Machine-learning estimates, not calculations

Crystal & Symmetry & Case & Method & Result \\
\hline
theta-Al2O3 & - & 1NN complex of Li at a site normally held by Al with one La atom in place of a host Al atom & estimated HSE06 & binding energy with pair and constituents neutral 1.16 eV \\
SiC & F-43m & Bi migration by the vacancy mechanism, 3C, on Si's site, paired with a vacancy of Si, charge +2 & estimated r2SCAN & activation energy for migration 6.18 eV \\